Estimates, from a fitted model

Columns: ML-estimated compression modulus [GPa]; ML-estimated formation enthalpy [eV/atom]
Nb$_2$Sc: 117 -0.03
CaBi$_2$S$_4$: 38.3 -0.9
Nd$_{0.4}$La$_{0.6}$Au$_{0.991}$Sb$_2$: 75 -0.8
Gd$_{0.8}$Y$_{0.2}$Pd$_3$B$_{0.44}$: 148 -0.80
ZrIrGa: 173 -0.9
I4mm CaGe3Rh: 87 -0.58
Zr$_2$InTi: 94 -0.26
CuPdSe$_2$: 69 -0.26
Mg$_2$OSO$_3$: 64 -2.4
ZrOFe: 174 -1.8
TlTeCl: 23.0 -0.62
F$_4$SbSrYZn: 59 -3.1
Eu$_{0.97}$Nd$_{0.03}$Pd$_3$Si$_{0.48}$: 115 -0.79
Cd0.1Pb0.9S: 48.2 -0.51
PBi: 43.8 -0.02
Rb$_2$Pr$_7$: 12.9 0.02
TeBr$_2$: 13.2 -0.32
SrCaSn$_{0.9}$Si$_{0.1}$: 33.5 -0.69
Cr$_{0.3}$Mn$_{0.7}$B: 225 -0.45
Rb$_2$TiSe$_3$: 20.3 -1.4
Ba$_3$Br$_6$Cl$_2$Ni: 26.5 -2.1
Ti$_{0.85}$Nd$_{0.15}$S$_3$: 39.5 -1.2
PrRe2: 168 -0.02
CaLa$_2$N$_2$O: 104 -2.2
Ni2O: 179 -0.62
HSiSN: 29.1 -0.80
K$_2$CuBr$_4$: 15.1 -1.4
monoclinic InCeI$_6$ (C2/m): 13.2 -1.2
Mo$_3$Sb$_{5.59}$Te$_{1.41}$: 111 -0.16
Ti3InGaO: 150 -1.2
HfCa$_6$S$_8$: 58 -2.3
B0.12C0.88N0.67: 20.4 0.32